Estimates, from a fitted model

Table. ML-estimated volume per atom [Å^3].
Cs2CdH4Se2O10 (P21/c) 15.15
SrMgGaH4 13.13
Na2Ni(CO3)2 10.64
F9KNi2Sn 13.62
K4Co4Br10O 27.6
La21Al8Sn7C12 24.6
AlBiI6 41.8
Ca2BiNbO6 13.74
NaCoAs4O12 12.87
H5SeN4O10F3 11.35
LaGa3Ag2 (P6/mmm) 19.82
SeH5CSN2 12.81
Ti0.4V0.6As 15.97
B4KO10ScSr2 12.51
YbNiCu2 15.11
PrMg3P3 22.2